Estimated by a model fitted to DFT

ferroelectric orthorhombic HfO2, Si_O substitutional defect and Cu substituting for Hf side by side by surrogate HSE06 (remark: shallow levels aren't counted) -> thermodynamic charge transition level (-3/-5) from the valence band 4.24 eV
α-Al2O3 in R-3c, interstitial Ni next to interstitial vanadium (V, which isn't a vacancy) by ML-HSE (remark: shallow levels aren't counted) -> transition level above valence band (+1/0) 6.18 eV